{"formula": "lithium lanthanum nickel oxide LiLa4NiO8", "sg": "Cmmm", "case": "neutral V_{O}, O-rich limit", "xc": "ML-r2SCAN meta-GGA", "defect formation enthalpy ΔH_f [eV]": 2.59}
{"formula": "AgGdNb2O7", "sg": "Imma", "case": "neutral Ag vacancy, Ag-rich", "xc": "ML-r2SCAN meta-GGA", "defect formation enthalpy ΔH_f [eV]": 0.70}
{"formula": "Y2CoNiB2N2", "sg": "P-4m2", "case": "neutral N vacancy, N-rich", "xc": "ML-r2SCAN meta-GGA", "defect formation enthalpy ΔH_f [eV]": 3.20}
{"formula": "Eu3Ta2InAu2", "sg": "Pmm2", "case": "neutral Au vacancy, Au-rich", "xc": "ML-r2SCAN meta-GGA", "defect formation enthalpy ΔH_f [eV]": 2.36}